Estimates for ideal, clean interfaces

Within ML-r2SCAN+rVV10, Cmcm HfGe2(001) on I4/mmm WSi2(101) is found to have an ideal work of separation of 2.5 J/m^2.
TiSe2(0001) on a K2Se(111) substrate was studied in ML-r2SCAN+rVV10 (remark: this method failed a lab check: work of separation), where its ideal work of separation equals 0.3 J/m^2.
Ir2P(110) on a NiSi2(111) substrate was studied in ML-r2SCAN+rVV10, where its ideal work of separation equals 3 J/m^2.
Mo3Si(110) on a Ca2SnO4(101) substrate was studied in ML-r2SCAN+rVV10 (remark: this method failed a lab check: work of separation), where its ideal work of separation equals 2.6 J/m^2.
Within ML-r2SCAN+rVV10, fcc Co(110) on a Li2CeP2(0001) substrate (remark: this method failed a lab check: work of separation) is found to have an ideal work of separation of 2.2 J/m^2.
MgI2(0001) on a LaRhO3(110) substrate was studied in ML-r2SCAN+rVV10, where its ideal work of separation equals 0.3 J/m^2.
Within ML-r2SCAN+rVV10, Sr3As4(110) on a Na3AgO2(110) substrate is found to have an ideal work of separation of 1.1 J/m^2.
Within ML-r2SCAN+rVV10, CrSb(10-10) on a Pd3Sn(100) substrate is found to have an ideal work of separation of 2.5 J/m^2.
Within ML-r2SCAN+rVV10, Pnma MgB4(101) on Fm-3m KCl(100) is found to have an ideal work of separation of 0.6 J/m^2.
NbSi2(10-10) on a NaF(100) substrate was studied in ML-r2SCAN+rVV10 (remark: this method failed a lab check: work of separation), where its ideal work of separation equals 0.9 J/m^2.
TaN(11-20) (P-6m2) on a HfMo2(110) substrate was studied in ML-r2SCAN+rVV10, where its ideal work of separation equals 4.4 J/m^2.
Within ML-r2SCAN+rVV10, RuSb2(010) on a Bi2O2Se(101) substrate is found to have an ideal work of separation of 0.4 J/m^2.
Within ML-r2SCAN+rVV10, P4/mmm BaNb7O9(001) on Pm-3m TiRe(100) is found to have an ideal work of separation of 2.1 J/m^2.
Within ML-r2SCAN+rVV10, Pbcn W2C(111) on Pna21 ZnGeN2(100) (remark: this method failed a lab check: work of separation) is found to have an ideal work of separation of 2.9 J/m^2.
Within ML-r2SCAN+rVV10, PbF2(110) on a SrP(10-10) substrate is found to have an ideal work of separation of 1.5 J/m^2.
Ru(0001) on GaN(11−20) (wurtzite structure) was studied in ML-r2SCAN+rVV10 (remark: this method failed its lab check), where its ideal work of separation equals 2.5 J/m^2.
Within ML-r2SCAN+rVV10, Pm-3m LaPd3(110) on Ibam Ba2ZnAs2(110) (remark: this method failed a lab check: work of separation) is found to have an ideal work of separation of 1.6 J/m^2.
Within ML-r2SCAN+rVV10, Fm-3m SrTe(100) on Pmc21 AlGaN2(100) [wurtzite (11-20)] is found to have an ideal work of separation of 0.6 J/m^2.
Within ML-r2SCAN+rVV10, ThTe(111) on a TbHg(110) substrate is found to have an ideal work of separation of 2 J/m^2.
Hf2Te(100) on a hexagonal C(0001) substrate was studied in ML-r2SCAN+rVV10, where its ideal work of separation equals 0.6 J/m^2.
Within ML-r2SCAN+rVV10, P63/mmc Pt2Si3(10-10) on Fm-3m ErAs(100) is found to have an ideal work of separation of 1.5 J/m^2.
Mn3Ga(001) on a TiRu(100) substrate was studied in ML-r2SCAN+rVV10, where its ideal work of separation equals 4.2 J/m^2.
Ga(010) deposited on MgB-terminated MgB2(10−14) (aluminium diboride structure) was studied in ML-r2SCAN+rVV10 (remark: this method has passed no lab check, and failed one on pairs that react), where its ideal work of separation equals 2.1 J/m^2.
P-421c Pd4S(100) on Pnma LaCrO3(100) was studied in ML-r2SCAN+rVV10 (remark: this method failed a lab check: work of separation), where its ideal work of separation equals 1.7 J/m^2.